Calculated results with some random noise added

| Formula | Symmetry | Case | Functional | Migration energy (within the (-1 0 2) plane) [eV] |
|---|---|---|---|---|
| HfO2 | P21/c | +3 state of diffusing In interstitials, monoclinic | approximate r2SCAN | 1.88 |